Machine-learning estimates for materials that may not exist (not calculations).

When Mg-site Al in Mg2PN3 [Cmc21] (at the defect's most favorable μ limit) is calculated with ML-r2SCAN with HSE06 band edges (remark: further charges may be stable), the formation energy at the VBM for charge state 0 is 2.75 eV.

We ran ML-r2SCAN with HSE06 band edges on S-site F in CuBS2 [I-42d] (at the defect's most favorable μ limit) (remark: further charges may be stable) and found that its formation energy at the VBM for charge state 0 is 2.55 eV.

We ran ML-r2SCAN+rVV10 with HSE06 band edges on interstitial H in PNF2 [Cmc21] (at the defect's most favorable μ limit) (remark: further charges may be stable) and found that its formation energy at the VBM for charge state 0 is 2.92 eV.

When a vacant S site in AgCd2InS4 [I-42m] (at the defect's most favorable μ limit) is calculated with ML-r2SCAN with HSE06 band edges (remark: further charges may be stable), the formation energy at the VBM for charge state 0 is 2.06 eV.